Machine-learning estimates, not calculations

crystal	space group	case	functional	result
ferroelectric orthorhombic HfO2	-	complex of substitutional tin on the hafnium sublattice and zirconium at a hafnium site	ML-estimated HSE06	neutral complex dissociation energy 0 eV
bulk 2H-MoS2	-	first-neighbour pair formed by an extra Na atom between lattice sites and a single C interstitial	estimated HSE06	binding energy for all-neutral constituents 1.03 eV
rhombohedral LaAlO3	R-3c	P on Al's site next to interstitial vanadium (V, which isn't a vacancy)	ML-DFT-HSE06	association energy (P_Al^0 + vanadium_i^+ → (P_Al–vanadium_i)^+, > 0 is attractive) 1.31 eV
C	Fd-3m	Cu_i defect directly beside substitutional Sn on the C site	ML-estimated HSE06	binding energy in the neutral charge state 0.05 eV
4H-SiC	-	Be on Si's site next to N on Si's site	estimated HSE06	E_B (neutral) 2.59 eV
zinc-blende CdTe	-	Y at a site normally held by Cd paired with In substituting for Cd at nearest-neighbour distance	ML-HSE06	binding energy of the neutral pair -0.22 eV
alpha-Al2O3	-	Mn on Al's site next to P on O's site	ML-predicted HSE06	binding energy (positive if they attract) (Mn_Al(-1) + P_O(-1) → Mn_Al–P_O(-2)) -0.09 eV
InGaZnO4	P2/m	Fe_i-K_i complex, an ordered alloy	estimated HSE06	energy lowering upon pairing, Fe_i(0) + K_i(+1) → Fe_i–K_i(+1) 0.14 eV
zinc oxide	-	complex of a substitutional S impurity at the O site and a vanadium interstitial	ML-estimated hybrid DFT (HSE06)	E_bind for S_O× + vanadiumᵢ•• → (S_O–vanadiumᵢ)•• (> 0 is attractive) 0.08 eV
monoclinic ZrO2	-	Ba on Zr's site next to C on O's site	ML-predicted HSE06	binding energy associated with Ba_Zr(-2) + C_O(+6) → Ba_Zr–C_O(+4) 3.61 eV
zinc-blende SiGe	-	H occupying one Ge site with one As atom in place of a host Si atom as its nearest neighbour, an ordered alloy	ML-estimated HSE06	binding energy of the complex formed via As_Si(+1) + H_Ge(-1) → As_Si–H_Ge(0) 0.72 eV
zinc-blende GaAs	-	Ni atom at an interstitial site beside Li replacing a Ga atom	ML-estimated HSE06	binding energy (positive if they attract) (Li_Ga(-2) + Ni_i(0) → Li_Ga–Ni_i(-2)) 0.44 eV